Machine-learning estimates (not calculations)

At the ML-r2SCAN+rVV10 with HSE06 band edges level, R-3m RbTmO2(10-14) on Pnma YF3(101) (remark: 4f levels left out) shows an electron barrier from the substrate into the film of -0.92 eV.

According to ML-r2SCAN+rVV10 with HSE06 band edges, the rhombohedral LaAlO3 (11-20)/pyroxene-type BiGaO3 (001) heterojunction has an electron barrier from the substrate into the film of 1.57 eV.

At the ML-r2SCAN+rVV10 with HSE06 band edges level, the hexagonal LaSeF (0001)/monoclinic V2O5 (001) heterojunction shows an electron barrier from the substrate into the film of 2.02 eV.

At the ML-r2SCAN+rVV10 with HSE06 band edges level, the α-Li2O (111)/trigonal SiO2 (10-10) heterojunction shows an electron barrier from the substrate into the film of 0.58 eV.

According to ML-r2SCAN+rVV10 with HSE06 band edges, the tetragonal Sr2TiO4 (001)/monoclinic In2Ge2O7 (010) heterojunction has an electron barrier from the substrate into the film of 0.61 eV.

At the ML-r2SCAN+rVV10 with HSE06 band edges level, I-42m Cu2CdGeTe4(110) on R-3m KPrS2(0001), fit 3 (remark: 4f levels left out) shows an electron barrier from the substrate into the film of -2.61 eV.

According to ML-r2SCAN+rVV10 with HSE06 band edges, the cubic LiBr (100)/orthorhombic Y3TaO7 (100) heterojunction, coincidence cell 3 has an electron barrier from the substrate into the film of 1.20 eV.

At the ML-r2SCAN+rVV10 with HSE06 band edges level, the rhombohedral SrZrN2 (10-14)/chalcopyrite MgGeP2 (110) heterojunction shows an electron barrier from the substrate into the film of -1.06 eV.

According to ML-r2SCAN+rVV10 with HSE06 band edges, the orthorhombic SrBi2Ta2O9 (100)/rock-salt NiO (100) heterojunction has an electron barrier from the substrate into the film of -2.10 eV.

According to ML-r2SCAN+rVV10 with HSE06 band edges, the cubic InP (100)/rhombohedral LaAlO3 (11-20) heterojunction has an electron barrier from the substrate into the film of -1.10 eV.

According to ML-r2SCAN+rVV10 with HSE06 band edges, I-42d CuInSe2(101) on P4/nmm BiOF(001) has an electron barrier from the substrate into the film of -0.70 eV.

According to ML-r2SCAN+rVV10 with HSE06 band edges, the cubic PtP2 (110)/orthorhombic SiS2 (100) heterojunction has an electron barrier from the substrate into the film of -0.68 eV.

According to ML-r2SCAN+rVV10 with HSE06 band edges, the defect chalcopyrite ZnIn2Se4 (100)/rhombohedral LiCoO2 (10-14) heterojunction has an electron barrier from the substrate into the film of -2.43 eV.

At the ML-r2SCAN+rVV10 with HSE06 band edges level, the orthorhombic LaBO3 (100)/hexagonal SrCuAs (0001) heterojunction, coincidence cell 2 shows an electron barrier from the substrate into the film of 0.84 eV.

According to ML-r2SCAN+rVV10 with HSE06 band edges, the monoclinic LaTaO4 (100)/tetragonal CdZnTe2 (100) [zincblende (110)] heterojunction, coincidence cell 2 has an electron barrier from the substrate into the film of 0.53 eV.

According to ML-r2SCAN+rVV10 with HSE06 band edges, the trigonal CaCd2Sb2 (0001)/trigonal Te (10-10) heterojunction has an electron barrier from the substrate into the film of 0.67 eV.